* La2Zn3In5 (Ibam): ML-r2SCAN N(E_F) 0.260 per eV per atom
* In2Ge2Ga3 (Cmmm): ML-r²SCAN+rVV10 N(E_F) 0.360 per eV per atom